Estimates, from a fitted model

For each compound: ML-estimated Young's modulus [gigapascals]; ML-estimated highest Raman-active frequency [cm⁻¹]; ML-estimated bulk modulus [gigapascals]; ML-estimated formation enthalpy [eV/atom]; ML-estimated Debye temperature [K]
Ga6Sb: 72 228 52 -0.05 241
Lu0.52Al2.48 (P63/mmc): 110 359 83 -0.29 380
GaSiMo: 290 403 168 -0.35 518
GeC: 370 772 198 0.12 741
Ta0.85Pt0.15: 260 224 238 -0.27 269
Cs0.9K0.1O1.87: 17 1145 18.9 -1.0 142
Ta0.08Al0.8272Si0.0528Ni3.04: 220 346 186 -0.40 463
GaH8OP: 15 2921 9.3 -0.26 255
LiPrZr4O4: 180 559 134 -2.5 401
Fe0.8Mn0.2Si2: 290 509 165 -0.32 729
Ba18Ca2Sn11N12: 51 517 40.1 -0.77 199
VIrAu: 250 237 221 -0.21 306
Tl3Pd: 36 128 51 -0.15 125
cubic ZrTiSiN (#225): 290 546 182 -1.4 576
EuCu: 38 150 30.7 -0.17 171
Ti2SiC: 300 649 179 -0.9 714